Estimates, from a fitted model

Slide 4: FeP6Pd at a glance
ML-estimated lattice thermal conductivity: 8.7 W/(m K)
props['manganese calcium silver sulfide (MnCaAgS3)']['ML-estimated lattice contribution to the thermal conductivity'] = '0.63 W/(m K)'